These calculated values have been blurred a little, so none is exact

{"compound": "α-Al2O3", "system": "C on the O site paired with Zn at an Al site", "method": "approximate HSE06", "remark": "C_O–Zn_Al(+3) has rearranged away from the named sites", "+3/+2 transition level relative to the CBM (downward) [eV]": 5.1}